A fitted model's guesses

Calculations on the point defect Ti_i in TiCaS3 (space group Pnma) with ML-DD-RSH-CAM (remark: further charges may be stable) yield a transition level above valence band (+1/0) of 1.21 eV.

With ML-r2SCAN with HSE06 band edges, we obtain for the point defect O_i in Bi6TeO12 (space group R-3) (remark: further charges may be stable) a transition level above valence band (+1/0) of 0.83 eV.

Calculations on As on S's site in SrS3 (space group P-421m) with ML-DD-RSH-CAM (remark: further charges may be stable) yield a transition level above valence band (+1/0) of 0.77 eV.

With ML-r2SCAN+rVV10 with HSE06 band edges, we obtain for the point defect F_O in V2OF8 (space group P2/c) (remark: further charges may be stable) a transition level above valence band (+1/0) of 2.63 eV.